Output of a DFT surrogate for known or invented materials (not simulated directly):

ML-r2SCAN run on cesium tetrathioantimonate (Cs₃SbS₄) in I4̄2m (remark: without LO-TO splitting) finished: highest-frequency Γ mode without LO–TO splitting = 366 cm-1
ML-r2SCAN run on K₂Al₂HgCS₇ in Cmce (remark: without LO-TO splitting) finished: highest-frequency Γ mode without LO–TO splitting = 973 cm-1
ML-r2SCAN run on Sc₃BN₄ in Cm (remark: without LO-TO splitting) finished: highest-frequency Γ mode without LO–TO splitting = 849 cm-1
ML-r2SCAN run on BaSrSF₂ in I4mm (remark: without LO-TO splitting) finished: highest-frequency Γ mode without LO–TO splitting = 302 cm-1
ML-r2SCAN run on magnesium rhodium platinum oxide MgRh₂PtO₆ in Cmmm (remark: without LO-TO splitting) finished: highest-frequency Γ mode without LO–TO splitting = 698 cm-1
ML-r2SCAN run on lanthanum bismuth vanadium oxide La₂BiV₃O₁₂ in C2/c (remark: without LO-TO splitting) finished: highest-frequency Γ mode without LO–TO splitting = 900 cm-1
ML-r2SCAN+rVV10 run on CaSnSiS4 in P21/m (remark: without LO-TO splitting) finished: highest-frequency Γ mode without LO–TO splitting = 554 cm-1
ML-r2SCAN run on cesium rubidium barium fluoride Cs₃Rb₃Ba₄F₁₄ in P1̄ (remark: without LO-TO splitting) finished: highest-frequency Γ mode without LO–TO splitting = 330 cm-1
ML-r2SCAN+U run on manganese iridium oxide Mn₇IrO₁₆ in Cmmm (remark: without LO-TO splitting) finished: highest-frequency Γ mode without LO–TO splitting = 751 cm-1
ML-r2SCAN+rVV10 run on potassium holmium sulfide K₃HoS₃ in P2₁3 (remark: without LO-TO splitting) finished: highest-frequency Γ mode without LO–TO splitting = 299 cm-1
ML-r2SCAN run on Nd₄Sm₂B₂₄O₄₅ in P2/c (remark: without LO-TO splitting) finished: highest-frequency Γ mode without LO–TO splitting = 1535 cm-1
ML-r2SCAN run on strontium calcium platinum oxide Sr₇CaPt₂O₁₂ in R32 (remark: without LO-TO splitting) finished: highest-frequency Γ mode without LO–TO splitting = 576 cm-1
ML-r2SCAN+U run on YCo(BO₃)₂ in P2/c (remark: without LO-TO splitting) finished: highest-frequency Γ mode without LO–TO splitting = 1304 cm-1
ML-r2SCAN run on β-lithium beryllium silicate (remark: without LO-TO splitting) finished: highest-frequency Γ mode without LO–TO splitting = 989 cm-1
ML-r2SCAN run on scandium rhenium phosphide ScReP in P6̄2m (remark: without LO-TO splitting) finished: highest-frequency Γ mode without LO–TO splitting = 423 cm-1
ML-r2SCAN+rVV10 run on MgCdGe₂As₄ in I4̄ (remark: without LO-TO splitting) finished: highest-frequency Γ mode without LO–TO splitting = 305 cm-1
ML-r2SCAN run on Zn₃P₂S₈ in P4̄n2 (remark: without LO-TO splitting) finished: highest-frequency Γ mode without LO–TO splitting = 582 cm-1
ML-r2SCAN run on calcium aluminum hafnium oxide CaAl₂HfO₆ in C2/c (remark: without LO-TO splitting) finished: highest-frequency Γ mode without LO–TO splitting = 888 cm-1
ML-r2SCANh run on barium pentatitanate (BaTi₅O₁₁) in P2 (remark: without LO-TO splitting) finished: highest-frequency Γ mode without LO–TO splitting = 867 cm-1
ML-r2SCAN run on molybdenum aluminum chromium oxide MoAlCrO₆ in P4₂nm (remark: without LO-TO splitting) finished: highest-frequency Γ mode without LO–TO splitting = 844 cm-1
ML-LDA run on BaLaTlZrO₆ in C2/m (remark: without LO-TO splitting) finished: highest-frequency Γ mode without LO–TO splitting = 695 cm-1
ML-r2SCAN run on Y₂NSeF in C2/m (remark: without LO-TO splitting) finished: highest-frequency Γ mode without LO–TO splitting = 618 cm-1
ML-r2SCAN run on SrTi6Cr3Ga3Si4 in P4/mbm (remark: without LO-TO splitting) finished: highest-frequency Γ mode without LO–TO splitting = 407 cm-1
ML-HSE06 run on gadolinium zirconate (Gd₂Zr₂O₇) in Pmm2 (remark: without LO-TO splitting) finished: highest-frequency Γ mode without LO–TO splitting = 754 cm-1